ML estimates for possibly hypothetical materials (not calculations):

| formula | symmetry | system | functional | remark | result |
|---|---|---|---|---|---|
| Ca3SeS2 | P-3m1 | Sb replacing Se | ML-r²SCAN with HSE06 band edges | further charges may be stable | (0/-) thermodynamic transition level above the valence band edge 1.47 eV |
| amorphous Mg56Si40La4 oxide | - | - | ML-r2SCAN meta-GGA | a learned potential made the glass | formation energy -2.98 eV/atom |
| 1L-BiOBr supported on Al(110) | - | - | ML-r²SCAN+rVV10 | - | ideal work of separation (unrelaxed) 0.31 J/m^2 |
| Sr2CaO3 | P-3m1 | Li replacing Ca | ML-HSE06 hybrid DFT | further charges may be stable | (+/0) thermodynamic transition level above the valence band edge 0.42 eV |
| Pb57Zr23Si20 glass | - | - | ML-r2SCAN meta-GGA | a learned potential made the glass; the modulus is about 15% above a fully relaxed glass's | E-modulus 43.5 GPa |
| Hf2Zn2GeSi | C2/m | - | ML-r2SCAN meta-GGA | - | intrinsic resistivity at 300 K 30.5 uOhm cm |
| MnTi3S6 | P-31c | - | ML-DFT (PBEsol) | - | estimated E_gap 0.00 eV |
| Ca4Al6O12Te | I-43m | - | ML-r2SCAN meta-GGA | - | m_h* 16.9 m0 |
| Ge(100) with a Ti3SiC2 overlayer | - | - | ML-r²SCAN with HSE06 band edges | this method failed a lab check | Φ_Bn 0.47 eV |
| Li2CdSnS4 | Pmn2_1 | Li vacancy | ML-r²SCAN with HSE06 band edges | further charges may be stable | (0/-) thermodynamic transition level above the valence band edge 0.92 eV |
| LiMgRhF6 | P4_2nm | - | ML-r2SCAN meta-GGA | - | bulk elastic modulus 83 GPa |
| ScW2 | Fd-3m | (110) surface | ML-r2SCAN meta-GGA | - | WF 3.89 eV |
| Na3SbO4(310) slab | Pm-3m | - | ML-r²SCAN+rVV10 | - | ionization energy 4.69 eV |
| Sc4SiN3 | P6_3/mmc | - | ML-r2SCAN meta-GGA | - | bulk elastic modulus 168 GPa |
| ZnInGaTeS3 | P2/m | - | ML-r²SCAN+rVV10 | - | m_h* 0.70 m0 |
| junction between InAs0.875Sb0.125 and In0.5625Al0.4375Sb grown on GaSb(001) | - | - | ML-HSE06+SOC | this method failed a lab check | ΔE_c (In0.5625Al0.4375Sb relative to InAs0.875Sb0.125) 1.25 eV |